Estimates, from a fitted model

For each compound: ML-estimated Debye temperature θ_D [kelvin]; ML-estimated shear modulus [gigapascals]; ML-estimated enthalpy of formation [eV/atom]
Sr2AsI7 = 122 7.8 -1.2
LaAlRh4 (P6/mmm, hexagonal) = 315 62 -0.64
Bi(SGe)2 = 211 20.3 -0.32
Nb0.72Cr0.08CoSb = 352 69 -0.32
Y2Ge5S3 = 312 37.0 -1.0
Li3Mg2SnSbS7 = 320 23.9 -1.1
CePt2As2 (I4/mmm, tetragonal) = 228 45.5 -1.0
CaCd3Ru4O12 (Im-3, cubic) = 446 68 -1.4
In15Ir2Se15 = 201 22.0 -0.59
LaY3Se6 = 246 29.1 -2.2
YZn3Sb3 = 241 27.7 -0.45
WB3.57P0.63 = 687 197 -0.34
Ti2Cu2Fe2N2O = 435 83 -1.0
Ca3Ga4Rh4 = 288 39.8 -0.71
SmBiS3 = 236 29.8 -1.3
Ba0.4Ca0.6Cu2Sb2 = 244 25.2 -0.51
Ru6Ni6C = 436 109 0.05
B2TeRh2 (Cc, monoclinic) = 312 61 -0.33
Dy2Mn3Ni9As7 = 315 57 -0.60
Ce6MgAl5 = 229 27.3 -0.41
GaPdYb = 207 27.4 -0.8
Pt0.96Ge0.04 (Im-3m, cubic) = 226 58 0.00
BaEr0.2Ca0.8Pb = 163 17.1 -0.70
SrMgNiF6 = 428 35.5 -3.4